Machine-learning estimates for materials that may not exist (not simulated directly)

Crystal, Symmetry, Method, Plasmonic quality −ε1/ε2 at 633 nm
LaNi5Si2, Immm, ML-DFT-r2SCAN, 0.37
Al2CuHf3, P-4m2, ML-DFT-r2SCAN, 0.08
Y3PtAgAuZn3, R3, ML-DFT-r2SCAN, 0.36
Mn5Mo4Pd, I-4m2, ML-DFT-r2SCAN, 0.07
Mg3Ga4SnPd11Pt3, P4mm, ML-DFT-r2SCAN, 0.46
LaCu4V2, I4/mmm, ML-DFT-r2SCAN, 0.04
Y2AgGe9, P4/mmm, ML-DFT-r2SCAN, 0.85
LaAu5, P6/mmm, ML-DFT-r2SCAN, 0.53
Ag2Zn3, C2/m, ML-DFT-r2SCAN, 0.78
VZrIrZn, P4mm, ML-DFT-r2SCAN, 0.04
LaZn7Sn7PRh10, Cc, ML-DFT-r2SCAN, 0.04
Ca2Ir4RuP3, P-4m2, ML-DFT-r2SCAN, 0.03
Ca7Al8Ni2Pt7, Pmm2, ML-DFT-r2SCAN, 0.45
U5V9GaMo3S22, Imm2, ML-DFT-r2SCAN, 0.00
Rh4NiSb, P1, ML-DFT-r2SCAN, 0.41
TaNi5Pt6, Cmmm, ML-DFT-r2SCAN, 0.17
PrZrCSe, P-3m1, ML-DFT-r2SCAN, 0.00
Y7Ti7Cu20, P-1, ML-DFT-r2SCAN, 0.26
Sc6Rh5Ga, Cm, ML-DFT-r2SCAN, 0.36
Zn8Co3Ir4Rh, I4/mmm, ML-DFT-r2SCAN, 0.27
MgRuGa2, P21/c, ML-DFT-r2SCAN, 0.00
TaPtSr3, P21/m, ML-DFT-r2SCAN, 0.21
Na2Zr4Tl2IrO12, P-4m2, ML-DFT-r2SCAN, 0.03
Zr6RuRh, P-6, ML-DFT-r2SCAN, 0.11
Y2Ir3CuGe4, P-4m2, ML-DFT-r2SCAN, 0.55
Pa2ZnInCo4, P1, ML-DFT-r2SCAN, 0.00
La2GePt10Rh2, Im-3m, ML-DFT-r2SCAN, 0.12
AgIn3, R-3m, ML-DFT-r2SCAN, 1.34
La2Pd3GeFe4, P-4m2, ML-DFT-r2SCAN, 0.20
PdRh5Al4, P4/mmm, ML-DFT-r2SCAN, 0.16
La12In7Ge5P10, Ibam, ML-DFT-r2SCAN, 0.01
Rh2Ir2Cu, P-3m1, ML-DFT-r2SCAN, 0.78